## TiBa4As4 (C2/m, monoclinic), at 300 K
ML-r²SCAN results
median v_g (heat carriers): 1.69 km/s

## Gd2HgS4 (C2/c), at 300 K
ML-r²SCAN results
median v_g (heat carriers): 1.77 km/s